Learned estimates of DFT results for possibly hypothetical materials (not calculations).

## zirconium tungsten oxide (ZrWO5) (C2/c)
ML-r2SCAN meta-GGA results
effective mass of electrons: 0.99 m_e

## alpha-Ho2Si2O7
ML-r2SCAN meta-GGA results
effective mass of electrons: 0.50 m_e

## KLiCaCdAg2F8 (P-1)
ML-r2SCAN meta-GGA results
effective mass of electrons: 0.63 m_e

## sodium scandium selenide (Na7Sc3Se8) (P-1)
ML-r2SCAN+rVV10 results
effective mass of electrons: 1.97 m_e

## Si2Bi9P9W12S28 (P3)
ML-r2SCAN+rVV10 results
effective mass of electrons: 0.41 m_e

## Au2NpI6 (P-31m)
ML-r2SCAN+rVV10 results
effective mass of electrons: 12.9 m_e

## Sn2TeSeS2 (Cc)
ML-r2SCAN meta-GGA results
effective mass of electrons: 0.40 m_e

## cesium copper sulfide (CsCu3S2) (P-3m1)
ML-r2SCAN+rVV10 results
effective mass of electrons: 0.49 m_e

## sodium aluminum sulfide (NaAl3S5) (C2)
ML-r2SCAN meta-GGA results
effective mass of electrons: 0.47 m_e

## Cs5As2Cl2 (Cmce)
ML-r2SCAN+rVV10 results
effective mass of electrons: 2.9 m_e

## GdGa2B9O18 (P21/c)
ML-r2SCAN+U results
effective mass of electrons: 38 m_e

## Cs2C2Te (Cmce)
ML-r2SCAN+rVV10 results
effective mass of electrons: 0.88 m_e

## B2BiRhO6 (P21/m), carriers: electrons
ML-HSE06 with spin-orbit coupling where it matters, over all directions results
effective mass of electrons: 1.39 m_e

## C8H8Br2F2 (P21/c)
ML-r2SCAN+rVV10 results
effective mass of electrons: 3.4 m_e

## lead zirconium sulfide (Pb2Zr3S8) (C2/m)
ML-r2SCAN meta-GGA results
effective mass of electrons: 0.74 m_e

## Ge6H16Cu2F4Mn2O6P2 (P21/c)
ML-r2SCAN+rVV10 results
effective mass of electrons: 5.0 m_e

## Ni(NH3)2Br2 (C2/m)
ML-r2SCAN+U+rVV10 results
effective mass of electrons: 5.0 m_e

## Na3Ba3SbAs2 (P-62m)
ML-r2SCAN+rVV10 results
effective mass of electrons: 0.35 m_e

## Hf2Cr2H3NO11 (P1)
ML-r2SCAN meta-GGA results
effective mass of electrons: 8.5 m_e

## Ca3HfMg3Mn2O12 (C2)
ML-r2SCAN+U results
effective mass of electrons: 3.5 m_e

## NaPbSeF (P4/nmm)
ML-r2SCAN meta-GGA results
effective mass of electrons: 0.29 m_e

## In3AsP2 (Cc)
ML-r2SCAN meta-GGA results
effective mass of electrons: 0.062 m_e

## B4Br3NF24 (P21/c)
ML-r2SCAN+rVV10 results
effective mass of electrons: 24.2 m_e

## LaCuSnSe2S (Cmcm)
ML-r2SCAN meta-GGA results
effective mass of electrons: 0.66 m_e